{"formula": "BexSr1−xO (x = 0.7) on a GaN substrate", "xc": "ML-r2SCAN with hybrid band edges", "remark": "a learned potential made the glass; this method failed a lab check", "electron barrier height [eV]": 2.03}
{"formula": "BaSr2GeC2O9", "sg": "Pm-3m", "xc": "ML-r2SCAN", "bulk modulus K [GPa]": 129}
{"formula": "Ca1 Cl1 O4 Sr2 Y1", "sg": "Fmmm, no. 69", "xc": "ML-r2SCAN", "ion-clamped dielectric constant (r²SCAN)": 3.41}
{"formula": "Ag1 Co3 Ga2", "sg": "P6/mmm, no. 191", "xc": "ML-r2SCAN", "formation energy from the elements [eV/atom]": 0.02}
{"formula": "Ni3 Rh2 Sn1 Te1 Zr5", "sg": "I4/mcm, no. 140", "xc": "ML-r2SCAN", "shear modulus of elasticity [GPa]": 47.7}
{"formula": "Ge2 Re1 (11-20) surface", "sg": "P6222, no. 180", "xc": "ML-r2SCAN", "γ_surf [J m-2]": 1.24}
{"formula": "O1 V2 (0 0 1) surface", "sg": "C2/m, no. 12", "xc": "ML-RPBE", "RPBE adsorption energy of O [eV]": -1.42}
{"formula": "Ce1 F1 Pd1", "sg": "P4/nmm, no. 129", "xc": "ML-r2SCAN", "formation energy from the elements [eV/atom]": -2.45}
{"formula": "InN(10-10)/InP(100) heterojunction", "xc": "ML-r2SCAN+rVV10 with HSE06 band edges", "valence band offset Ev(InN) − Ev(InP) [eV]": -0.53}
{"formula": "Hg2InSe", "sg": "C2/m", "case": "neutral Se vacancy, Se-rich", "xc": "ML-r2SCAN+rVV10", "defect formation enthalpy ΔHf [eV]": 1.65}
{"formula": "As2 Cu1", "sg": "Pc, no. 7", "case": "arsenic vacancy, under the most favorable growth conditions for the defect", "xc": "ML-r2SCAN+rVV10 with HSE06 band edges", "remark": "further charges may be stable", "defect formation energy E^f for a mid-gap Fermi level [eV]": 1.66}
{"formula": "ML BiOBr/Cu(100) interface", "xc": "ML-r2SCAN+rVV10 with HSE06 band edges", "remark": "this method failed a lab check", "barrier height ΦBn [eV]": -0.51}